| Compound | Functional | Remark | Schottky barrier Φn [eV] |
|---|---|---|---|
| interface between VRh3 and SiGe(110) | ML-r2SCAN with HSE06 band edges | this method failed a lab check | 0.80 |
| ScAg4 on InGaAs2(110) | ML-r2SCAN with HSE06 band edges | this method failed a lab check | -0.23 |
| interface between TiSb and Si(100) | ML-r2SCAN with HSE06 band edges | this method failed a lab check | 0.30 |
| interface between RuO2 and 6H-SiC(0001) | ML-r2SCAN with HSE06 band edges | this method failed a lab check | 1.62 |
| HfOs on α-Ga2O3(0001) | ML-r2SCAN with HSE06 band edges | this method failed a lab check | 0.15 |
| interface between Nb4N5 and diamond(100) | ML-r2SCAN with HSE06 band edges | this method failed a lab check | 4.26 |
| interface between Y5Si3 and BAs(001) | ML-r2SCAN with HSE06 band edges | this method failed a lab check | 1.03 |
| interface between FeSn and Ga2AsP(001) | ML-r2SCAN with HSE06 band edges | this method failed a lab check | 1.05 |
| interface between YB12 and 3C-SiC(110) | ML-r2SCAN with HSE06 band edges | this method failed a lab check | 0.67 |
| interface between Ni and AlGaN2(000-1) | ML-r2SCAN with HSE06 band edges | this method failed a lab check | 2.24 |
| GdB2 on diamond(110) | ML-r2SCAN with HSE06 band edges | this method failed a lab check; 4f levels left out | 4.16 |
| interface between VIr3 and AlGaN2(0001) | ML-r2SCAN with HSE06 band edges | this method failed a lab check | 2.35 |
| interface between PdSb and Ga2AsP(110) | ML-r2SCAN with HSE06 band edges | this method failed a lab check | 1.19 |
| interface between MoPt2Si3 and c-BN(001) | ML-r2SCAN with HSE06 band edges | this method failed a lab check | 3.09 |
| interface between RhSb and Si(111), with segregated Ge | ML-r2SCAN with HSE06 band edges | this method failed a lab check | 0.58 |
| LaSn3 on CdS(10-10) | ML-r2SCAN with HSE06 band edges | this method failed a lab check | -0.10 |
| Ni3Sn4 on H-terminated diamond(110) | ML-r2SCAN with HSE06 band edges | this method failed a lab check | 4.91 |
| interface between YCu2 and H-terminated diamond(100) | ML-r2SCAN with HSE06 band edges | this method failed a lab check | 3.42 |
| interface between MoRh3 and CdSe(000-1) | ML-r2SCAN with HSE06 band edges | this method failed a lab check | 0.26 |
| interface between Fe3Si and AlN(10-10) | ML-r2SCAN with HSE06 band edges | this method failed a lab check | 2.66 |
| Au3Cu on AlN(10-10) | ML-r2SCAN with HSE06 band edges | this method failed a lab check | 3.20 |
| interface between Zr3Si2 and Ge(100) | ML-r2SCAN with HSE06 band edges | this method failed a lab check | 0.47 |
| Mn5Ge3 on diamond(001) | ML-r2SCAN with HSE06 band edges | this method failed a lab check | 4.10 |
| interface between PtTe2 and GaN(000-1) | ML-r2SCAN with HSE06 band edges | this method failed a lab check | 2.12 |
| ZrSi on GaN(000-1) | ML-r2SCAN with HSE06 band edges | this method failed a lab check | 0.42 |
| interface between MoN and SiGe(100) | ML-r2SCAN with HSE06 band edges | this method failed a lab check | 0.76 |
| interface between Ni2In3 and ZnO(10-10) | ML-r2SCAN with HSE06 band edges | this method failed a lab check | 0.07 |
| interface between Lu and Si(111) | ML-r2SCAN with HSE06 band edges | this method failed a lab check | 0.20 |
| interface between Re2P and 4H-SiC(0001) | ML-r2SCAN with HSE06 band edges | this method failed a lab check | 1.29 |
| interface between YZn and 4H-SiC(000-1) | ML-r2SCAN with HSE06 band edges | this method failed a lab check | 2.13 |
| interface between HfZn2 and diamond(100) | ML-r2SCAN with HSE06 band edges | this method failed a lab check | 4.07 |
| interface between Pd2B and α-Ga2O3(0001) | ML-r2SCAN with HSE06 band edges | this method failed a lab check | 1.06 |